Compound; Symmetry; Method; Imaginary part of the dielectric function at 633 nm
MoAsPSe; R3m, rhombohedral; ML-r²SCAN; 10.4
GaLa2Si; P2_1/m, monoclinic; ML-r²SCAN; 17.5
BaZrSi2W2; P-1, triclinic; ML-r²SCAN; 18.6
IrY2B10; P-4m2, tetragonal; ML-r²SCAN; 10.6
RuAg2Cu2AlSc; Cmmm, orthorhombic; ML-r²SCAN; 21.6
Al5Ti7Ca3Ba8; P2/m, monoclinic; ML-r²SCAN; 16.0
CoEuCsH6; F-43m, cubic; ML-r²SCAN; 0.3
Mg2Ca6P; Fm-3m, cubic; ML-r²SCAN; 7.3
SnPd2La; P6_3/mmc, hexagonal; ML-r²SCAN; 7.0
Ru2IrO7; P4_2/mmc, tetragonal; ML-r²SCAN; 7.0
Tb2Be26V6Cr3Rh27; P4/mmm; ML-r²SCAN; 24.3
Mg2Pd2LaCa; P-3m1, trigonal; ML-r²SCAN; 11.0